# Neural-network predictions for materials that may not exist (not first-principles results)

ML-HSE06 run on KYSnSe4 (potassium yttrium tin selenide) (P21, #4) finished: clamped-ion dielectric permittivity ε(∞) = 5.2
ML-r2SCAN run on (10-17)-oriented Fe6Ge2Si surface (R3, #146) finished: workfunction = 4.5 eV
ML-r2SCAN run on yttrium (P63/mmc, #194), dilute solid solution of manganese finished: ΔH_sol (elemental solute reference) = 0.6 eV
ML-r2SCAN run on Ti3Bi (P4/mmm), (211) surface finished: workfunction = 3.8 eV
ML-r2SCAN run on Nd3NSe3 (Pnma) (remark: without LO-TO splitting) finished: ω_max(Γ) = 543 cm^-1
ML-r2SCAN+rVV10 run on ML WSi2N4 in contact with Pb (110) finished: unrelaxed work of adhesion = 0.3 J/m2
ML-r2SCAN run on (10-12)-oriented HfOSe surface (P-62m, #189) finished: ionization potential = 5.7 eV
ML-r2SCAN run on (10-1)-oriented lanthanum cuprate surface (P21/c, #14), from the bulk band edges finished: ionization potential = 4.3 eV
ML-r2SCAN+rVV10 run on amorphous Zr31Si28La22Hf19 oxynitride with 45% N (remark: a learned potential made the glass) finished: material density = 6.0 g/cc
ML-r2SCAN+rVV10 run on lanthanum nitride (P-3m1, #164), neutral La monovacancy, La-rich finished: E_f = 6.7 eV
ML-r2SCAN+rVV10 with HSE06 band edges run on R-3 CaSnO3(01-12) on Fd-3m Bi2Sn2O7(110) finished: barrier height for holes going from CaSnO3 to Bi2Sn2O7 = -0.7 eV
ML-r2SCAN+rVV10 run on C6H16CdCl2O11 (C2/c, #15) finished: bulk modulus = 21 GPa
ML-r2SCAN run on LuHfTa3O11 (lutetium hafnium tantalum oxide) (C2, #5) finished: hole mass = 3.2 m_0
ML-HSE06 run on Nb11Tc7O52 (P3) finished: estimated E_g = 2.7 eV
ML-HSE06 + spin-orbit coupling run on Ga0.25Al0.75Sb/In0.125Ga0.875As0.4375Sb0.5625 heterojunction (substrate: In0.75Al0.25P(001)) (remark: this method failed a lab check) finished: barrier height for holes going from Al0.75Ga0.25Sb to In0.125Ga0.875As0.4375Sb0.5625 = 0.0 eV
ML-r2SCAN run on amorphous Al54Si46 oxynitride with 41% N (remark: a learned potential made the glass) finished: static dielectric constant ε_0 = 8